Estimates for ideal, clean interfaces

Q: What does ML-predicted r2SCAN+rVV10 give for a Ti3AlC2(0001)/SrTiO3(100) junction (remark: this method failed a lab check: work of separation)?
A: The work of separation is 3.19 J/m².

Task: estimate the ML-predicted r2SCAN+rVV10 result for Al3Sc(111) in contact with LiAlO2(100) (remark: this method failed a lab check: a work of adhesion's change between two substrates).
Answer: work of separation 0.78 J/m²

Q: What does ML-predicted r2SCAN+rVV10 give for a NbAs(101)/AcH2(111) junction?
A: The work of separation is 2.1 J/m².

Task: estimate the ML-predicted r2SCAN+rVV10 result for a TiTe2(0001)/hexagonal BN(0001) junction (remark: this method failed a lab check: work of separation).
Answer: work of separation 0.33 J/m²

Q: What does ML-predicted r2SCAN+rVV10 give for a Li2S(111)/Ge(111) junction?
A: The work of separation is 0.5 J/m².

Q: What does ML-predicted r2SCAN+rVV10 give for a Mo3Te4(01-12)/PdAs2(110) junction?
A: The work of separation is 0.83 J/m².

Task: estimate the ML-predicted r2SCAN+rVV10 result for Fm-3m CaO(100) on P3121 GaAsO4(01-12).
Answer: work of separation 0.84 J/m²

Q: What does ML-predicted r2SCAN+rVV10 give for a FeSn(0001)/Sn(101) junction?
A: The work of separation is 2.16 J/m².